Estimates, from a fitted model

For each compound: ML-estimated highest phonon frequency [cm-1]; ML-estimated elastic modulus [gigapascals]; ML-estimated volume modulus [GPa]; ML-estimated thermal conductivity [W/(m K)]
NaLiSe5 is 321 25.2 20 0.8
Zn3H4C4P2O10 is 2790 44.1 31 1.7
Cs2Pt0.2Pd0.8N2 is 1094 28.9 25 1.4
Ba4NaAs7Mo2 is 337 56 44 1.1
BaReF9 is 807 34.5 25 1.0
BaAs3 (space group C2/m) is 263 53 36 1.1
Sc6HgI10 (space group P-1) is 253 30.2 22 0.72
Sc0.2Y0.8N is 485 315 180 7.3